Estimates, from a fitted model

# ML-estimated band gap [eV]; ML-estimated bulk modulus K [GPa]; ML-estimated energy of formation [eV per atom]
CoSnH12N4Cl6: 3.0 19.1 -0.67
In0.32Ga0.68N: 2.3 168 -0.49
La3CoO7: 1.6 127 -3.0
dysprosium sodium telluride DyNaTe2: 2.1 31.4 -1.5
CdHFO: 4.8 63 -1.7
indium gallium selenide In1.78Ga0.22Se3: 1.9 34.1 -0.65
Cs2Mo3Te3O16: 3.2 40.0 -1.7
Ba3Sc1.94Sr0.06P4O16: 5.8 72 -3.2
Cd2KAlS4: 3.0 39.8 -1.1
BaZrO0.22S2.78: 1.9 76 -2.2
Ba0.9Ni0.1S: 2.3 45.3 -2.2
RbGaSe1.98S0.02: 2.6 23.3 -1.1
CsSn0.24Ge0.76Br3: 2.3 14.8 -1.3
Mg1.9Ni0.1SiO4: 6.4 145 -3.1
BaZrS2.5Se0.5: 1.7 67 -2.1
PrH24C4I3N8O8: 4.0 15.5 -0.74
Si0.08CuB0.92S2: 3.4 124 -0.48
Hf0.69As0.31Se: 0.57 69 -1.3
GaTe0.56Se0.44: 1.6 33.6 -0.67
rubidium lead iodide RbPb2I5 (I4/mcm): 2.5 12.0 -0.9
potassium thulium terbium sulfide KTm0.99Tb0.01S2: 4.0 48.9 -2.2
lead palladium selenide Pb0.96Pd0.04Se: 0.22 52 -0.49
Ta2EuSe2S4: 0.9 54 -1.4
Cu2TiO3F2 (P4/nmm): 2.5 91 -2.2
Cs2CdSi2As4: 1.6 23.6 -0.44
Hf3AgGaS8: 1.8 73 -1.4
potassium aluminum selenide KAlSe2: 3.5 21.9 -1.4
KZn2BO3F2: 6.0 34.6 -2.5
Ba1.7939Pb0.0181H2.618Br: 2.9 27.7 -1.2
cadmium magnesium indium sulfide Cd0.98Mg0.02In2S4: 2.3 78 -0.8
yttrium nickel hafnium oxide Y2NiHfO6: 3.4 173 -3.3
barium hafnium aluminum sulfide Ba3HfAl4S11: 3.5 37.8 -1.9